Within ML-HSE06 hybrid DFT, Zn3BaS4 (P3121) is found to have an estimated band gap of 3.16 eV.
Within ML-r²SCAN+rVV10 with HSE06 band edges, Pnma SrHfO3(010) on Fm-3m PbSe(100) is found to have a valence offset (film less substrate) of -2.91 eV.
Within ML-r²SCAN with HSE06's shift, barium hafnium lanthanum aluminum oxynitride glass (Hf/(Ba+Hf+La+Al) = 0.31, La/(Ba+Hf+La+Al) = 0.26, Al/(Ba+Hf+La+Al) = 0.05, N/(N+O) = 0.6) (remark: a learned potential made the glass; this method failed a lab check) is found to have an estimated Tauc gap of 2.75 eV.
CuCo3Al (Cmcm) was studied in ML-r2SCAN meta-GGA, where its plasma frequency equals 5.64 eV.
Within ML-r2SCAN meta-GGA, the As–Y antisite pair in C3YAs2O9 (P63/mmc) (charge: 0) is found to have an energy to exchange two nearby atoms of 1.84 eV.
Within ML-r2SCAN meta-GGA, the Gd–Nb antisite pair in gadolinium niobate (C2/c) (charge: 0) is found to have an energy to exchange two nearby atoms of 2.58 eV.
Within ML-r2SCAN meta-GGA, Ga2Ni4La3 (C2/m) is found to have a bulk modulus of 80 GPa.
HfMo2(111) (Fd-3m)/calcium magnesium nitride (0001) (P-3m1) was studied in ML-r²SCAN+rVV10 with HSE06 band edges (remark: this method failed a lab check), where its electron barrier equals 1.49 eV.
Within ML-RPBE, the (100) surface of Bi2Ru2Cu (P-1) is found to have an adsorption energy of OOH by RPBE of 3.83 eV.
An isolated Ru impurity in hafnium (P63/mmc) was studied in ML-r2SCAN meta-GGA, where its heat of solution from its element equals 0.50 eV.
the PtCaSb (110) surface (F-43m) was studied in ML-r2SCAN meta-GGA, where its surface energy equals 0.79 J/m².
Si0.45Mg0.3Ti0.25O1.7 glass was studied in ML-r²SCAN with HSE06's shift (remark: a learned potential made the glass; this method failed a lab check), where its estimated Tauc gap equals 4.53 eV.
GaRhO3 (Pnma) (calculated at 300 K) was studied in ML-r2SCAN meta-GGA, where its isotopically pure lattice thermal conductivity equals 14.0 W/(m K).
Within ML-r2SCAN meta-GGA, a Sc3Au gate electrode on amorphous zirconia (remark: a learned potential made the glass; this method failed a lab check) is found to have an effective work function of 3.59 eV.
Within ML-r2SCAN meta-GGA, the PdTaFe2 (111) surface (Fm-3m) is found to have a work function of 4.28 eV.
the Nb5O8 (100) surface (Cmm2) was studied in ML-r2SCAN meta-GGA, where its work function equals 4.13 eV.